rhombohedral TlAsO3 (R-3, rhombohedral) by ML-r2SCAN+rVV10 and r2SCAN → stabilisation energy of the electron polaron 127 meV
Pb3O2(MoO4) (P21/m) by ML-r2SCAN+rVV10 and r2SCAN → stabilisation energy of the electron polaron 157 meV
orthorhombic mercury cadmium sulfide (HgCdS2) (Pna2_1, orthorhombic) by ML-DFT-r2SCAN → stabilisation energy of the electron polaron 12 meV
monoclinic strontium lead indium oxide (SrPb2In2O8) (P2_1/m, monoclinic) by ML-DFT-r2SCAN → stabilisation energy of the electron polaron 68 meV
monoclinic strontium chromium oxide (SrCrO2) (P2_1, monoclinic) by ML-DFT-r2SCAN → stabilisation energy of the electron polaron 129 meV
tetragonal lanthanum magnesium hydride (LaMg2H7) (P4_12_12, tetragonal) by ML-DFT-r2SCAN → stabilisation energy of the electron polaron 241 meV
tetragonal gallium tin sulfide (Ga2SnS) (I-42d, tetragonal) by ML-DFT-r2SCAN → stabilisation energy of the electron polaron 2 meV
rhombohedral strontium indium rhodium oxide (Sr3InRhO6) (R-3c, rhombohedral) by ML-DFT-r2SCAN → stabilisation energy of the electron polaron 84 meV
orthorhombic SrBiAlB2O7 (Cmm2, orthorhombic) by ML-DFT-r2SCAN → stabilisation energy of the electron polaron 212 meV
ScCuSeS (P3m1) by ML-DFT-r2SCAN → stabilisation energy of the electron polaron 36 meV
orthorhombic RaZn2Si2O7 (Cmcm, orthorhombic) by ML-DFT-r2SCAN → stabilisation energy of the electron polaron 123 meV
monoclinic ScPS4 (P2_1/c, monoclinic) by ML-r2SCAN+rVV10 and r2SCAN → stabilisation energy of the electron polaron 57 meV
La18Bi2As6Se15O24 (R3) by ML-DFT-r2SCAN → stabilisation energy of the electron polaron 101 meV
rhombohedral lithium manganese chromium oxide (LiMn2Cr3O8) (R3m, rhombohedral) by ML-DFT-r2SCAN → stabilisation energy of the electron polaron 111 meV
monoclinic Sn3Ge5S12 (P2_1, monoclinic) by ML-DFT-r2SCAN → stabilisation energy of the electron polaron 54 meV
tetragonal SrBrCl (P4/nmm, tetragonal) by ML-DFT-r2SCAN → stabilisation energy of the electron polaron 84 meV
wurtz-stannite Ag2CdGeS4 by ML-DFT-r2SCAN → stabilisation energy of the electron polaron 13 meV
trigonal Rb3AcVAsO8 (P-3m1, trigonal) by ML-DFT-r2SCAN → stabilisation energy of the electron polaron 264 meV
BaCaMgAl6O12 (P-1) by ML-DFT-r2SCAN → stabilisation energy of the electron polaron 152 meV
orthorhombic NiBiGaIn2O7 (Cmm2, orthorhombic) by ML-DFT-r2SCAN → stabilisation energy of the electron polaron 106 meV
orthorhombic K3Rb2Y5Hf5S20 (Pmma, orthorhombic) by ML-DFT-r2SCAN → stabilisation energy of the electron polaron 83 meV
tetragonal BeNiGe2P4 (I-4, tetragonal) by ML-DFT-r2SCAN → stabilisation energy of the electron polaron 5 meV
Ba3CaGeN4 (Pnna) by ML-DFT-r2SCAN → stabilisation energy of the electron polaron 67 meV
orthorhombic Ba14AgSbP8 (Pca2_1, orthorhombic) by ML-r2SCAN+rVV10 and r2SCAN → stabilisation energy of the electron polaron 31 meV
orthorhombic CaBiGaAl2O7 (Cmm2, orthorhombic) by ML-DFT-r2SCAN → stabilisation energy of the electron polaron 174 meV
triclinic Ba2InAlSe2S2 (P1, triclinic) by ML-DFT-r2SCAN → stabilisation energy of the electron polaron 54 meV
monoclinic zinc molybdenum tungsten oxide (Zn15Mo3W2O30) (C2/c, monoclinic) by ML-r2SCAN+rVV10 and r2SCAN → stabilisation energy of the electron polaron 221 meV
trigonal bismuth tin telluride (Bi2Sn2Te5) (P-3m1, trigonal) by ML-r2SCAN+rVV10 and r2SCAN → stabilisation energy of the electron polaron 3 meV
triclinic RbHSO4 (P1, triclinic) by ML-DFT-r2SCAN → stabilisation energy of the electron polaron 174 meV
orthorhombic scandium yttrium sulfide (ScYS3) (Cmc2_1, orthorhombic) by ML-r2SCAN+rVV10 and r2SCAN → stabilisation energy of the electron polaron 72 meV
tetragonal barium calcium hafnium arsenide (Ba2Ca2HfAs4) (P4_2/nmc, tetragonal) by ML-DFT-r2SCAN → stabilisation energy of the electron polaron 34 meV
ZrOSe (P213) by ML-DFT-r2SCAN → stabilisation energy of the electron polaron 58 meV